Surrogate-model predictions for known or invented materials

ML-r2SCAN+rVV10 gives Hf3Co3Sn3Sb in R3c a bulk modulus of 141 GPa.